amorphous Ge40Ga13Si5S42 | an ML model of a learned potential | density: 3.67 g/cm³
orthorhombic Ba$_{2}$MgSi$_{2}$O$_{7}$ in Immm, #71, O vacancy | ML-DD-RSH-CAM (remark: further charges may be stable) | transition level above valence band (+1/0): 4.58 eV
(102) tetragonal Li$_{3}$AlP$_{2}$ surface in P4$_{2}$/nmc, #137 | ML-r²SCAN | ionization potential: 4.07 eV
ThNi$_{2}$(0001) [P6/mmm] contact to BaSiO$_{3}$(001) [P2$_{1}$2$_{1}$2$_{1}$] | ML-r2SCAN+rVV10 with HSE06 band edges (remark: this method failed a lab check) | electron barrier: 2.34 eV
Si(110) [Fd$\bar{3}$m] deposited on Cs$_{2}$HgO$_{2}$(001) [I4/mmm] | ML-r2SCAN+rVV10 with HSE06 band edges | valence offset (film less substrate): 0.24 eV
glassy Si$_{0.48}$C$_{0.13}$N$_{0.39}$ (2.666 g/cm3) | ML-r2SCAN+rVV10 (remark: a learned potential made the glass) | Young's modulus: 225 GPa
glassy As$_{49}$S$_{31}$Se$_{20}$ | an ML model of a learned potential | density: 3.62 g/cm³
(31$\bar{1}$) monoclinic Ba$_{3}$CdO$_{4}$ surface in C2/m, #12 | ML-r²SCAN | surface energy: 0.47 J/m²